Machine-learning estimates, not calculations

The Zr_Si-Na_i associate in beta-silicon nitride was studied in estimated HSE (remark: shallow levels aren't counted), where its E(0/+) - E_VBM equals 3.71 eV.
The Al_B-Zr_B associate in h-boron nitride was studied in ML-estimated HSE (remark: shallow levels aren't counted), where its E(-/0) - E_VBM equals 4.14 eV.
Ag on C's site next to a vacancy of C in C [Fd-3m] was studied in ML-estimated HSE (remark: shallow levels aren't counted), where its E(4-/3-) - E_VBM equals 5.05 eV.
Within estimated HSE, the Y_Ca-V_F associate in fluorite calcium fluoride (remark: shallow levels aren't counted) is found to have an E(+/2+) - E_VBM of 6.73 eV.
The Li_Zn-Lu_In associate in IGZO (InGaZnO4) [P2/m] (ordered arrangement of the alloy atoms) was studied in ML-HSE (remark: shallow levels aren't counted), where its E(-/0) - E_VBM equals 0.61 eV.
Within surrogate HSE, the Cd_Hf-Co_i associate in ferroelectric orthorhombic hafnium dioxide (remark: shallow levels aren't counted) is found to have an E(2-/-) - E_VBM of 4.71 eV.
Within ML-HSE, the N_O-Ni_Sc associate in cubic scandium(III) oxide (remark: shallow levels aren't counted) is found to have an E(2-/0) - E_VBM of 2.72 eV.
The Nb_Ti-Cr_i associate in rutile titania [P4_2/mnm] was studied in ML-estimated HSE (remark: shallow levels aren't counted), where its E(2+/3+) - E_VBM equals 2.33 eV.
The Al_Mo-Se_S associate in molybdenite (molybdenum(IV) sulfide) [P6_3/mmc] was studied in surrogate HSE (remark: shallow levels aren't counted), where its E(2-/-) - E_VBM equals 0.56 eV.
Within ML-predicted HSE, the La_Ga-Be_i associate in wurtzite gallium(III) nitride [P6_3mc] (remark: shallow levels aren't counted) is found to have an E(0/+) - E_VBM of 3.19 eV.
Within ML-HSE, La on W's site next to interstitial Be in 2H-WSe2 [P63/mmc] (remark: shallow levels aren't counted) is found to have an E(0/+) - E_VBM of 0.59 eV.
The C_Zn-Nb_Zn associate in sphalerite zinc telluride was studied in surrogate HSE (remark: shallow levels aren't counted), where its E(0/+) - E_VBM equals 1.28 eV.
Within estimated HSE, the C_Al-Fe_i associate in sapphire (aluminium oxide) (remark: shallow levels aren't counted) is found to have an E(+/2+) - E_VBM of 3.38 eV.
Within surrogate HSE, the Cr_i-H_i associate in 3C-silicon carbide [F-43m] (remark: shallow levels aren't counted) is found to have an E(+/2+) - E_VBM of 1.02 eV.
Within surrogate HSE, interstitial C next to interstitial N in monoclinic ZrO2 [P21/c] (remark: shallow levels aren't counted) is found to have an E(+/3+) - E_VBM of 2.83 eV.
O on N's site next to Si on N's site in wurtzite AlN [P63mc] was studied in estimated HSE (remark: shallow levels aren't counted), where its E(3+/4+) - E_VBM equals 0.41 eV.
Within ML-estimated HSE, the Ge_Sn-Zn_Sn associate in rutile stannic oxide [P4_2/mnm] (remark: shallow levels aren't counted) is found to have an E(0/+) - E_VBM of 0.48 eV.
Within ML-estimated HSE, the Ta_Ga-Zr_Ga associate in zincblende gallium(III) arsenide [F-43m] (remark: shallow levels aren't counted) is found to have an E(+/2+) - E_VBM of 0.59 eV.
The La_Ge-Zr_Ge associate in alpha-quartz germanium oxide [P3_121] was studied in surrogate HSE (remark: shallow levels aren't counted), where its E(-/0) - E_VBM equals 2.19 eV.
The H_Ge-O_i associate in diamond-cubic germanium [Fd-3m] was studied in ML-HSE (remark: shallow levels aren't counted), where its E(3-/-) - E_VBM equals 0.04 eV.
Within estimated HSE, the P_Zr-V_O associate in HZO (HfZrO4) [Pc] (ordered arrangement of the alloy atoms) (remark: shallow levels aren't counted) is found to have an E(3-/2-) - E_VBM of 4.94 eV.
La on Si's site next to interstitial F in HfSiO4 [I41/amd] was studied in ML-HSE (remark: shallow levels aren't counted), where its E(2-/-) - E_VBM equals 2.31 eV.
The Sc_Si-Ti_Zr associate in zirconium orthosilicate (ZrSiO4) [I4_1/amd] was studied in surrogate HSE (remark: shallow levels aren't counted), where its E(0/+) - E_VBM equals 0.36 eV.
The Al_Ti-Lu_Ti associate in tetragonal strontium titanium oxide was studied in ML-estimated HSE (remark: shallow levels aren't counted), where its E(2-/0) - E_VBM equals 0.55 eV.